Surrogate-model predictions

ML-r2SCAN+rVV10 gives LiGa(111) on an Er2O2Se(0001) substrate (remark: this method failed a lab check: work of separation) an interfacial work of separation of 0.84 J/m2.

ML-r2SCAN+rVV10 predicts that AgMg(110) on Al-ended Ti2AlC(0001) (211 MAX structure) (remark: this method has passed no lab check, and failed one on pairs that react) has an interfacial work of separation of 2.15 J/m2.

ML-r2SCAN+rVV10 gives SrHCl(001) on an AgLaOS(001) substrate an interfacial work of separation of 0.51 J/m2.

ML-r2SCAN+rVV10 predicts that BaPd(010) on a MgCu2(100) substrate has an interfacial work of separation of 1.45 J/m2.

ML-r2SCAN+rVV10 gives Ta2O5(100) on a rhombohedral MoS2(0001) substrate an interfacial work of separation of 0.39 J/m2.

ML-r2SCAN+rVV10 gives Li(110) on a CaMg2Bi2(10-11) substrate (remark: this method failed a lab check: work of separation) an interfacial work of separation of 0.87 J/m2.

ML-r2SCAN+rVV10 gives GeSe(100) on a HgF2(111) substrate an interfacial work of separation of 0.6 J/m2.

ML-r2SCAN+rVV10 gives TiB2(0001) on a ZrNi3(10-10) substrate an interfacial work of separation of 5.48 J/m2.

ML-r2SCAN+rVV10 gives ZrGe2(021) on a Na(110) substrate an interfacial work of separation of 1.2 J/m2.

ML-r2SCAN+rVV10 gives Mo3Ge(111) on a RhTe(10-11) substrate an interfacial work of separation of 3.62 J/m2.

ML-r2SCAN+rVV10 predicts that Fd-3m LiZn(110) on Pm-3m PdCu3(100) has an interfacial work of separation of 3.03 J/m2.

ML-r2SCAN+rVV10 gives GdAlO3(001) on a cubic C(100) substrate an interfacial work of separation of 2.55 J/m2.

ML-r2SCAN+rVV10 predicts that tetragonal YSi2(001) on a Ti2C(100) substrate has an interfacial work of separation of 2.94 J/m2.

ML-r2SCAN+rVV10 gives PrOI(001) on a RbCl(100) substrate an interfacial work of separation of 0.15 J/m2.

ML-r2SCAN+rVV10 predicts that a film of Sr(001) on YVO4(110) (remark: this method failed a lab check: a work of adhesion's change between two substrates) has an interfacial work of separation of 1.08 J/m2.

ML-r2SCAN+rVV10 predicts that Im-3m Nb(110) on P63/mmc Ru(0001) has an interfacial work of separation of 5.36 J/m2.

ML-r2SCAN+rVV10 predicts that ZrNi3(10-10) on a LaSeF(10-10) substrate (remark: this method failed a lab check: work of separation) has an interfacial work of separation of 0.98 J/m2.

ML-r2SCAN+rVV10 predicts that Ge(100) on an AlO2H(100) substrate has an interfacial work of separation of 0.52 J/m2.

ML-r2SCAN+rVV10 gives LaPd3(111) on a TiS2(0001) substrate (remark: this method failed a lab check: work of separation) an interfacial work of separation of 1.78 J/m2.

ML-r2SCAN+rVV10 gives Im-3m Mo(100) on Fd-3m Ag2MoO4(110) (remark: this method failed a lab check: work of separation) an interfacial work of separation of 3.05 J/m2.

ML-r2SCAN+rVV10 predicts that a film of V(110) on PtSi(011) (remark: this method has passed no lab check, and failed one on pairs that react) has an interfacial work of separation of 3.99 J/m2.

ML-r2SCAN+rVV10 gives a film of Ir(001) on PbO(001) (remark: this method failed a lab check: a work of adhesion's change between two substrates) an interfacial work of separation of 1.3 J/m2.

ML-r2SCAN+rVV10 predicts that BaNbO3(110) on a Sc2C(10-10) substrate has an interfacial work of separation of 1.99 J/m2.

ML-r2SCAN+rVV10 predicts that Ru5Si3(110) on a RuAl(111) substrate has an interfacial work of separation of 4.82 J/m2.

ML-r2SCAN+rVV10 gives Pt3Ge(112) on a TiAl3(112) substrate an interfacial work of separation of 4 J/m2.

ML-r2SCAN+rVV10 gives MoN(10-10) on a LiH(100) substrate (remark: this method failed a lab check: work of separation) an interfacial work of separation of 1.47 J/m2.

ML-r2SCAN+rVV10 predicts that Ti2N(111) on an YGe3(010) substrate has an interfacial work of separation of 3.62 J/m2.

ML-r2SCAN+rVV10 gives Sn(100) on a Ni3B(010) substrate an interfacial work of separation of 3.51 J/m2.

ML-r2SCAN+rVV10 predicts that CoGe2(110) on a Ta2AlC(0001) substrate has an interfacial work of separation of 4.84 J/m2.

ML-r2SCAN+rVV10 predicts that P63/mmc RhTe(10-10) on I4/mcm Ir3Si(110) has an interfacial work of separation of 2.59 J/m2.

ML-r2SCAN+rVV10 gives Gd2BiO2(001) on a Ni3Sn4(100) substrate an interfacial work of separation of 2.32 J/m2.

ML-r2SCAN+rVV10 predicts that Fm-3m Pt(111) on F-43m BeTe(110) (remark: this method failed a lab check: work of separation) has an interfacial work of separation of 1.98 J/m2.